Compound	Symmetry	Theory	mh* [m0]
monoclinic HfCu2TeSeS	C2/m	ML-r2SCAN	0.45
CdZnS2	Pna21	ML-r2SCAN+rVV10	1.13
Ag12Ge5C5N6Cl2	P21/c	ML-r2SCAN+rVV10	0.78
triclinic Co2TlCsBr8	P-1	ML-r2SCAN+U+rVV10	4.7
orthorhombic La2BaS4	Cmcm	ML-r2SCAN+rVV10	1.79
tetragonal TiTa4HfBa3O17	P4/mbm	ML-r2SCAN+rVV10	2.45
trigonal SrI2·6H2O	P321	ML-r2SCAN+rVV10	1.80
triclinic La2CaSiS6	P-1	ML-r2SCAN	1.39
rhombohedral SnCaTe2	R-3m	ML-r2SCAN+rVV10	0.33
cubic MoMgSrRaO6	F-43m	ML-r2SCAN	2.12
trigonal Cs2As2NpTe4	P-3	ML-r2SCAN+rVV10	1.72
Co(SO4)F	Cm	ML-r2SCAN+U	4.8
Y2MgMnO6	C2/m	ML-r2SCAN+U	2.49
triclinic Ti6Bi7SrO24	P1	ML-r2SCAN	3.6
SmAsS4	I41/acd	ML-r2SCAN	1.65
KPb2F5	I4/mmm	ML-r2SCAN+rVV10	1.69
monoclinic Bi3Ba6P	P2_1/c	ML-r2SCAN+rVV10	2.77
cubic RhIn7GeO8	F-43m	ML-r2SCAN	6.1
monoclinic BiAl4YLi6S12	C2	ML-r2SCAN	1.58
Na3Ti3Cr3Ga2Si3O20	Pmmn	ML-r2SCAN	11.9
cubic In2Tl2Mg7O13	Pm-3m	ML-r2SCAN	1.50
K2TiO2(O2)	P1	ML-r2SCAN	12.0
orthorhombic TiLaBa2Te5	Cmc2_1	ML-r2SCAN+rVV10	7.6
Li3SrVN3	R-3	ML-r2SCAN	6.9
NaSnGeCl5	Pm	ML-r2SCAN+rVV10	1.11
monoclinic CeSrSi2O7	C2	ML-r2SCAN	4.0
orthorhombic lutetium molybdate	Pbcn	ML-r2SCAN	11.4
LiSeH·H2O	C2/m	ML-r2SCAN+rVV10	2.22
rhombohedral AcBa2AsO6	R-3	ML-r2SCAN	2.78
trigonal KRbSO3	P-3m1	ML-r2SCAN	4.9
orthorhombic AuYCaTe2Se	Cmcm	ML-r2SCAN+rVV10	0.47
Li3GaS3	P21/c	ML-r2SCAN	1.83